Estimates for ideal, clean interfaces

Within estimated r2SCAN+rVV10, Bi(01-12) on a SrMg2Bi2(10-11) substrate (remark: this method failed a lab check: work of separation) is found to have a work of separation per unit area of 0.48 J/m2.
Within estimated r2SCAN+rVV10, Y4C5(100) on a Ho(0001) substrate is found to have a work of separation per unit area of 2.22 J/m2.
Within estimated r2SCAN+rVV10, VIr3(111) on a W5Si3(101) substrate is found to have a work of separation per unit area of 5.07 J/m2.
V6Si5(110) on a Rh(111) substrate was studied in estimated r2SCAN+rVV10, where its work of separation per unit area equals 5.26 J/m2.
Within estimated r2SCAN+rVV10, Pm-3m MgPd(110) on P4/mmm FePt(001) is found to have a work of separation per unit area of 3.1 J/m2.
Zr5Si3(10-10) on a ScSe(100) substrate was studied in estimated r2SCAN+rVV10, where its work of separation per unit area equals 1.93 J/m2.
Within estimated r2SCAN+rVV10, I4/mmm TiGa3(001) on Fd-3m La2Hf2O7(110) (remark: this method failed a lab check: work of separation) is found to have a work of separation per unit area of 1.28 J/m2.
ZrN(100) on a LaMg(110) substrate was studied in estimated r2SCAN+rVV10, where its work of separation per unit area equals 1.91 J/m2.
BaSnO3(110) on a Cu2S(101) substrate was studied in estimated r2SCAN+rVV10, where its work of separation per unit area equals 1.06 J/m2.
P4/nmm ZrS(001) on P63/mmc Sr(10-10) was studied in estimated r2SCAN+rVV10, where its work of separation per unit area equals 0.97 J/m2.
Within estimated r2SCAN+rVV10, TiGe2(111) on a Sr2Si(100) substrate (remark: this method failed a lab check: work of separation) is found to have a work of separation per unit area of 1.4 J/m2.
NbGa3(112) on a ZrSe3(001) substrate was studied in estimated r2SCAN+rVV10 (remark: this method failed a lab check: work of separation), where its work of separation per unit area equals 0.84 J/m2.
Within estimated r2SCAN+rVV10, Fm-3m Ir(111) on P4/nmm CuMnAs(001) is found to have a work of separation per unit area of 4.44 J/m2.
ZnSe(111)A on a BaCl2(001) substrate was studied in estimated r2SCAN+rVV10, where its work of separation per unit area equals 0.37 J/m2.
Within estimated r2SCAN+rVV10, Ba5Nb4O15(0001) on a RbTmO2(0001) substrate is found to have a work of separation per unit area of 0.7 J/m2.
Cu(001) in contact with C54-structured TiSi2(010) was studied in estimated r2SCAN+rVV10 (remark: this method has passed no lab check, and failed one on pairs that react), where its interface separation energy equals 3.31 J/m2.
NiMnSb(100) on a Mo3Si(110) substrate was studied in estimated r2SCAN+rVV10, where its work of separation per unit area equals 4.18 J/m2.
Nb3Au(100) on a HfRu(100) substrate was studied in estimated r2SCAN+rVV10, where its work of separation per unit area equals 5.01 J/m2.
Within estimated r2SCAN+rVV10, Al(100) on a BeO2H2(001) substrate (remark: this method failed a lab check: work of separation) is found to have a work of separation per unit area of 0.38 J/m2.
Within estimated r2SCAN+rVV10, Ru(10-11) on a LuIr2(111) substrate is found to have a work of separation per unit area of 4.83 J/m2.
RbIO3(11-20) on a ZrSiO4(100) substrate was studied in estimated r2SCAN+rVV10, where its work of separation per unit area equals 0.76 J/m2.
Within estimated r2SCAN+rVV10, Fm-3m Co2MnGa(111) on Pm-3m NdCd(110) is found to have a work of separation per unit area of 3.14 J/m2.
YAg(110) on a V8N(100) substrate was studied in estimated r2SCAN+rVV10, where its work of separation per unit area equals 3.19 J/m2.
Os(10-11) on a Tb(10-10) substrate was studied in estimated r2SCAN+rVV10, where its work of separation per unit area equals 4.46 J/m2.
Pm-3m K3OI(100) on Fm-3m PbF2(111) was studied in estimated r2SCAN+rVV10, where its work of separation per unit area equals 1.06 J/m2.
Within estimated r2SCAN+rVV10, Pm-3m ZrRh3(100) on P63mc GaN(10-10) (remark: this method failed a lab check: work of separation) is found to have a work of separation per unit area of 2.94 J/m2.
α-W(110) on a Ni3Se2(01-12) substrate was studied in estimated r2SCAN+rVV10, where its work of separation per unit area equals 3.18 J/m2.
NiAl(110) on a Ca3Ti2O7(100) substrate was studied in estimated r2SCAN+rVV10 (remark: this method failed a lab check: work of separation), where its work of separation per unit area equals 1.14 J/m2.
Hf3Si2(110) on a V2MoO8(010) substrate was studied in estimated r2SCAN+rVV10 (remark: this method failed a lab check: work of separation), where its work of separation per unit area equals 4.69 J/m2.
YSi(111) on a Pd3S(001) substrate was studied in estimated r2SCAN+rVV10, where its work of separation per unit area equals 3.02 J/m2.
Within estimated r2SCAN+rVV10, Ag(001) in contact with anatase-structured TiO2(001) (remark: this method failed a lab check: a work of adhesion's change between two substrates) is found to have an interface separation energy of 0.76 J/m2.
P-3m1 CaMg2Sb2(0001) on P-3m1 ZrS2(0001) was studied in estimated r2SCAN+rVV10, where its work of separation per unit area equals 0.48 J/m2.